Estimates, from a fitted model

Columns: ML-estimated lattice constant c [Å]; ML-estimated formation enthalpy per atom [eV/atom]; ML-estimated total thermal conductivity [W/mK]
H3C2I0.95Cl0.05O (No. 88) 8.40, -0.27, 1.4
Ca2NiO2Cu2S2 (No. 139) 18.66, -1.60, 2.4
Ta2V3.01Si0.99 (No. 194) 8.56, -0.36, 14
Cs3SIO4 (No. 129) 9.29, -1.98, 0.71
I-4 BaPbO4(SP)4 10.95, -1.38, 1.0
Nb9.22Ni3.78 (No. 166) 12.04, -0.13, 12
HoTlNi (No. 189) 3.751, -0.45, 10
I41/amd Gd0.4Y0.6VO4 6.33, -3.17, 7.4
Ca2Ni12N7 (No. 174) 4.931, -0.28, 8.0
YbGaSn (No. 194) 8.28, -0.58, 11
LuFe6.77Ga5.23 (No. 139) 6.52, -0.26, 9
LaZrGe (No. 129) 9.22, -0.77, 4.4
P63/mcm Pr3TiBi5 6.02, -0.88, 7.5
I4/m Cs10Cd3Br16 11.50, -1.82, 0.46
Nb3O4 (No. 176) 6.47, -2.48, 5.4
NdSb2Pt (No. 129) 10.06, -0.97, 9